Approximate values from a learned model:

Formula, Symmetry, System, Method, Remark, Result
Al1 La1 Pd2(10-13) surface, "P6_3/mmc, no. 194", -, ML-r2SCAN, -, Ead of O using r²SCAN -2.7 eV
"Fe-Zr glass (14 at.% Zr, balance Fe)", -, -, ML-r2SCAN, a learned potential made the glass, gravimetric density 7.5 g/cc
Y(10-10)/1L-PbI2 junction, -, -, ML-r²SCAN+rVV10, -, unrelaxed work of adhesion 3.3 J/m²
R-3m Sb(0001) on Pnma Sr2Sn(100), -, -, ML-r²SCAN+rVV10 with HSE06 band edges, this method failed a lab check, n-SBH 0.5 eV
Se, "P6_3/mmc, no. 194", single titanium impurity atom, ML-r2SCAN, -, enthalpy of solution from the pure element -2.8 eV
TiC(100) on LaRu2(100), -, -, ML-r²SCAN+rVV10, this method failed a lab check, work of separation (WoS) 3.0 J/m²
1L-MoTe2 channel with an a-Sm0.9Al0.1O1.5 dielectric, -, -, ML-r²SCAN with hybrid band edges, a learned potential made the glass; this method failed a lab check; 4f levels left out, electron tunneling barrier 2.7 eV
RbSbH2, C2/c, -, ML-r2SCAN, -, conduction-band effective mass 0.4 m_0
ordered ZnSe0.25Te0.75, "P-43m, no. 215", "vacant selenium site, in the growth regime where the defect forms most readily", ML-r²SCAN with HSE06 band edges, further charges may be stable, midgap formation energy 2.2 eV
"β-(AlxGa1−x)2O3 (x = 0.375)/β-In2O3 interface, (010) orientation, at the in-plane lattice constant of β-Al0.75Ga1.25O3", -, -, an ML model of a dielectric-dependent hybrid with spin–orbit coupling, this method failed a lab check, valence-band offset (β-Al0.75Ga1.25O3 minus β-In2O3) -0.2 eV
amorphous SiO2–HfO2 dielectric stack incorporating a layer of Sr–Na–O with cation fractions of 75% Sr and 25% Na, -, -, ML-r2SCAN, a learned potential made the glass; this method failed a lab check; the HfO2 is largely crystalline, threshold voltage shift -1.32 V
MgHfIrCu, F-43m, (111) surface, ML-r2SCAN, -, surface energy γ 1.7 J/m²